Machine-learning estimates, not calculations

## SiC (P63mc), nickel hopping via vacancies, 4H, on Si's site, paired with a vacancy of Si, charge +2
estimated HSE06 results
migration enthalpy: 5.4 eV